Approximate values from a learned model for known or invented materials (not simulated directly):

ML-r²SCAN+U run on V8NbTa7Ba8O48 (space group P1, #1), at 300 K finished: lattice contribution to thermal conductivity in the isotopically pure limit = 1.15 W/(m·K)
ML-r²SCAN+rVV10 run on AlAs4PSe6S (space group Pnma, #62) finished: formation energy per atom = -0.27 eV/atom